Properties predicted by machine learning for real and hypothetical materials (not simulated directly)

Compound, Symmetry, Method, S-wave velocity VS [km/s]
NdIr2Si2, "P4/nmm, No. 129", ML-r2SCAN meta-GGA, 2.6